{"formula": "melt-quenched amorphous Ge₁₄.₂Ti₁₃.₅Te₃.₇Ga₂.₄O₆₆.₃", "xc": "ML-r2SCAN+rVV10", "remark": "a learned potential made the glass", "ρ [g cm⁻³]": 4.13}
{"formula": "Cd0.125Mg0.875Te/Zn0.5625Mg0.4375Te on CdSe(001)", "xc": "ML-HSE06 with spin–orbit coupling", "remark": "this method failed a lab check", "electron barrier from Cd₀.₁₂₅Mg₀.₈₇₅Te into Zn₀.₅₆₂₅Mg₀.₄₃₇₅Te [eV]": -0.02}
{"formula": "LaZn on InP(001)", "xc": "ML-DFT-r2SCAN", "interfacial energy [J m-2]": -1.93}
{"formula": "orthorhombic Cr1 O4 Pb1", "sg": "Cmmm", "case": "(100) facet", "xc": "ML-DFT-r2SCAN", "E_vac − E_VBM [eV]": 6.68}